# Approximate values from a learned model for real and hypothetical materials

(NH4)2BeF4 (Pnma, no. 62)
functional: ML-r2SCAN meta-GGA
static relative permittivity: 5.44

MgSO4(0 0 1) surface (I41/a, no. 88)
functional: ML-r2SCAN meta-GGA
E_vac − E_VBM: 8.26 eV